Estimates, from a fitted model

Columns: ML-estimated elastic modulus E [gigapascals]; ML-estimated polycrystalline shear modulus [gigapascals]; ML-estimated formation enthalpy per atom [eV/atom]; ML-estimated highest phonon frequency [cm⁻¹]
zirconium phosphide Zr₀.₆P₀.₄ 185 70 -1.38 377
Cs-Pt-Ga compound CsPtGa₂ 36.7 13.7 -0.50 252
barium titanium copper oxide BaTi₄Cu₃O₁₂ 235 95 -2.61 743
RhSbTi 155 58 -0.88 234
ZrC0.9024N0.0376 (Fm-3m) 403 170 -1.09 524
Zn6Si2Ge3O16 115 42.7 -2.20 1008
Be-Pt compound BePt₂ 218 83 -0.49 413
Sr0.2Be0.8Te 71 29.0 -0.72 501
Ti₆Ge₇P₄N₃ 223 90 -0.81 501
hafnium titanium aluminum nitride Hf₄TiAlN₄ 319 131 -1.59 601
Ga₀.₀₆Cu₂Ge₀.₉₄Se₃ 56 21.9 -0.31 285
hafnium tantalum carbide Hf₀.₆₈Ta₀.₃₂C 497 211 -1.04 646
Ti0.25Ta0.75C 520 222 -0.84 672
Yb0.75Sc1.25Si2O7 203 71 -3.52 1085
AgSn₂(AsO₄)₃ 110 41.4 -1.51 984
Y₂S₂O₇ 93 36.3 -2.67 1062
Fe₃.₃Ge₀.₇N₀.₈₆ 185 69 -0.10 582
Mo-Nb-Pt compound MoNbPt 264 95 -0.38 256
Zr₅SiC₃ 289 120 -1.00 625
YbZrTaNbC₄ 384 158 -0.80 717
MnSiS₄ 55 22.4 -0.78 587
N₃Nb₃Sr₂Zr₂ 167 65 -1.05 560
Ti-Al compound Ti₂Al 153 59 -0.31 347
gadolinium tungsten oxide Gd₂WO₅ 175 68 -3.21 745